Machine-learning estimates, not calculations

Compound  Method  Remark  Work of separation [J/m²]
tetragonal Sn(101) on cubic Ge(110)  ML-estimated r2SCAN+rVV10  this method failed a lab check: work of separation  1.5